Output of a DFT surrogate:

We ran ML-r²SCAN+U on Zn4Cu8Ni4S5O15 [Cc] and found that its modulus of rigidity (G) is 34.5 GPa.
We ran ML-DFT-r2SCAN on the (100) facet of Mg₅In₄Sn [P4/mmm] and found that its E_vac − EF is 3.88 eV.